At the ML-r2SCAN level, La₆Cu₂FeCo intermetallic (P3̄m1, no. 164) shows an enthalpy of formation of 0.05 eV atom⁻¹.

According to ML-r2SCAN, the nickel platinum rhodium sulfide NiPtRhS₄ (Imma, no. 74) has an enthalpy of formation of -0.50 eV atom⁻¹.